Source of all values: a machine-learned model estimating the named method's output, not calculations or measurements. Some random noise has been added.

For the Au interstitial placed at the amorphous Sc0.9Hf0.1O1.55-on-Si(001) interface (remark: an idealized interface; a learned potential made the glass), the ML-r2SCAN best-site segregation energy is -1.7 eV.
If you need the defect-pair binding energy (all species neutral, positive for attraction) for substitutional Fe on the Ga site and one Sc atom in place of a host Ga atom in adjacent positions in the zinc-blende GaAs lattice, ML-HSE06 gives 0.8 eV.
When a defect pair in silicon with Ni at an interstitial site next to one Sr atom in place of a host Si atom is treated with ML-HSE06, the pair stabilization energy (energy saved by combining two neutral defects into a neutral complex) is 2.23 eV.
Note on the In(101)/TiSi-ended Ti5Si3(0001) (Mn5Si3 structure) stack with a sheet density of 9.1e14 F atoms per cm² between the layers (remark: this method has passed no lab check, and failed one on pairs that react): work of separation with ML-r2SCAN+rVV10 is 1.0 J/m².
ML-HSE06 puts the pair binding strength (energy by which the neutral pair lies below its separate neutral constituents) for the nearest-neighbour pair of a single Ti interstitial and the Cu interstitial in 3C-SiC at 1.0 eV.
Method: ML-HSE06; property: pairing energy (isolated neutral defects minus neutral pair, positive if bound); structure: Ge containing Pd on the Ge sublattice and the S-on-Ge substitution as nearest neighbours; value: 2.23 eV.
The relaxed adhesion energy (work per area to split the interface, minimized over which surface keeps the impurity) for Ca(111)/B-ended CuAl2-type W2B(001) with 11.4 atoms of O per square nanometre between film and substrate (remark: not checked against measurements), according to ML-r2SCAN, is about 0.1 J/m2.
